Neither calculated nor measured, every value below is a machine-learned model's estimate of what the named method would find. Some random noise has been added.

Modelling the Au(111)/AlF3(01-12) (rhombohedral trifluoride structure) junction incorporating C at 0.60 monolayer coverage (remark: this method failed a lab check: a work of adhesion's change between two substrates) with ML-r2SCAN+rVV10, one finds that the work of separation (relaxed separated slabs minus the joined interface, per unit area, with the impurity on its preferred side) is 0.25 J/m².
The short answer is that the ML-r2SCAN+rVV10 impurity-modified work of separation for the Cu(001)-on-Al-ended V2AlC(0001) (211 MAX structure) interface carrying C at 9.9 atoms per nm² (remark: this method has passed no lab check, and failed one on pairs that react) is 1.9 J/m2.
For the Cd(0001)/TiO2-ended cubic perovskite-type BaTiO3(001) interface after the addition of O at 3.2 atoms per nm² (remark: this method failed a lab check: a work of adhesion's change between two substrates), the relaxed film-substrate work of separation expected from ML-r2SCAN+rVV10 is about 0.64 J/m².
When an overlayer of In(101) on ScPO4(100) (zircon structure) with 12.3 atoms of Mn per square nanometre at the buried interface (remark: not checked against measurements) is treated with ML-r2SCAN, the work of separation is 0.12 J/m2.
Density functional theory with ML-r2SCAN puts the impurity-modified work of separation for the Ta(110)/rock salt-type HfC(001) junction incorporating N at an areal density of 7.5 nm^-2 (remark: not checked against measurements) at 2.24 J/m².
[ML-r2SCAN+rVV10] The work of separation for Sb(0001) deposited over 1.90 ML of O on C40-type TaSi2(10-11) (remark: this method has passed no lab check, and failed one on pairs that react) is 0.2 J/m².
For Mo(110) in contact with N-ended Ta2N(11-21) (ε-Fe2N structure) across an interface containing C at an areal density of 8.8 nm^-2 (remark: this method has passed no lab check, and failed one on pairs that react), the work of adhesion (energy per area to part the interface into relaxed surfaces, leaving the impurity where the energy is lower) expected from ML-r2SCAN+rVV10 is 3.6 J/m².
As for an interface holding Mn at a coverage of 3/4 ML between CuZn(110) and wurtzite-type GaN(10-10) (remark: not checked against measurements), the film-substrate work of separation (including relaxation, with the impurity remaining on the surface where it is more stable) with ML-r2SCAN comes out at 2.44 J/m².
Note that the ML-r2SCAN+rVV10 relaxed work of separation (impurity left on the energetically preferred surface) for Nb(110) bonded to TiAl-ended Ti3AlN(111) (antiperovskite structure) with 8.0 atoms of Mg per square nanometre in between (remark: this method has passed no lab check, and failed one on pairs that react) is about 2.3 J/m2.
As for Pd(001) on tetragonal zirconia-type ZrO2(101) with 1/2 ML of S where the two meet (remark: this method failed a lab check: a work of adhesion's change between two substrates), the interfacial work of separation with ML-r2SCAN+rVV10 comes out at 0.3 J/m².
